{"compound": "cubic Ga4GeSe4(100)", "space_group": "No. 205", "method": "ML-r2SCAN", "ionization energy [eV]": 5.7}
{"compound": "tetragonal Li2Hg3S6(112)", "space_group": "No. 115", "method": "ML-r2SCAN+rVV10", "ionization energy [eV]": 5.4}